Surrogate-model predictions

wurtzite GaN in P63mc, Si on Ga's site next to interstitial Co; ML-HSE06; binding energy (positive if they attract) (Si_Ga(+1) + Co_i(+1) → Si_Ga–Co_i(+2)): -0.51 eV
monoclinic hafnia in P21/c, monoclinic, Cr-N pair (Cr(i)–N(i)); ML-estimated HSE06; binding energy (positive if they attract) (Cr_i(+4) + N_i(+2) → Cr_i–N_i(+6)): -1.48 eV
4H-silicon carbide in P63mc, hexagonal, Be-In pair (Be(Si)–In(C)); ML-HSE06; binding energy (positive if they attract) (between neutral defects): 3.75 eV
β-silicon nitride, Sr-Na pair (Sr(Si)–Na(i)); estimated HSE06; binding energy (positive if they attract) (Fermi level at the conduction band's bottom): -0.08 eV
zinc blende gallium antimonide in F-43m, cubic, B-Te pair (B(Ga)–Te(Sb)); surrogate HSE06; binding energy (positive if they attract) (between neutral defects): -0.14 eV
2H-aluminum nitride, C-K pair (C(N)–K(i)); surrogate HSE06; binding energy (positive if they attract) (C_N(+1) + K_i(+1) → C_N–K_i(+2)): -0.11 eV
cubic diamond (carbon), Si-N pair (Si(C)–N(i)); surrogate HSE06; binding energy (positive if they attract) (Si_C(0) + N_i(+1) → Si_C–N_i(+1)): 0.74 eV
wurtzite zinc oxide in P63mc, hexagonal, Te-Zn pair (Te(O)–Zn(i)); surrogate HSE06; binding energy (positive if they attract) (between neutral defects): 0.39 eV